Estimates, from a fitted model

Columns: ML-estimated Debye temperature [kelvin]; ML-estimated volume per atom [Å³ per atom]; ML-estimated melting point T_m [K]; ML-estimated highest phonon frequency [wavenumbers]
Ti3As (titanium arsenide) | 330 16.06 1900 350
La2.95Ce0.05Ni1.89Sn7 intermetallic | 248 24.7 1400 210
Ti5P2Ir | 427 14.92 2200 440
PrHfCl7 (praseodymium hafnium chloride) | 189 27.7 940 330
BaCu3Ir4O12 | 374 11.07 1500 670
CaCr1.86As1.84P0.16 | 281 18.60 1500 310
Ho3Bi4Pd3 intermetallic | 183 23.7 1500 170
ErCoBi2 | 183 23.3 1300 190
La0.94Ce0.06 intermetallic | 139 37.5 1100 130
CePGa | 296 22.4 1600 320
PrAg2.4Au0.6Sn7 intermetallic | 195 24.4 840 170
TiNi2Zn | 355 12.65 1500 260
CrH5Si6ClN2O4 (P21/c, No. 14) | 386 14.35 860 2200
EuAg13 intermetallic | 201 18.63 1100 180
RbPt2Sb2 (rubidium platinum antimonide) | 146 25.8 1200 200
Mo5P0.7B2.3 | 499 12.07 2400 620
Ba0.3K0.7SbO3 | 481 14.35 1600 770
Ce0.31Ho0.69 intermetallic | 153 32.5 1300 150
Y3In2 intermetallic (P42/mnm, No. 136) | 221 28.5 1600 180
CaPtP3 (I4mm) | 341 18.44 1400 450
ZrS0.3Se1.7 | 225 24.7 1500 300
PrOs2.58Si0.42C | 299 15.32 2300 670
Cu5Rh | 333 12.16 1200 260
ErFe4Mg3I11.95Cl0.05 | 146 32.3 850 290
H2Pt | 277 7.98 780 1300
Mo5P0.83B2.17 | 496 12.14 2400 610
TiGePd2 | 232 14.91 1600 220
Ba2FeOsO6 | 391 13.22 1800 720
Al2InMo3 intermetallic | 406 16.14 1700 400
BaEu intermetallic (P63/mmc, No. 194) | 113 54.3 1100 83
NiSnPd intermetallic | 272 15.20 1300 230
SrCu2As1.7Sb0.3 (I4/mmm, No. 139) | 229 19.50 1300 200